These calculated values have been blurred a little, so none is exact

Crystal	Case	Method	Transition level below conduction band (+4/+3) [eV]
monoclinic hafnium oxide	vacancy-vacancy pair (Va_O–Va_O)	approximate HSE06 hybrid DFT	1.94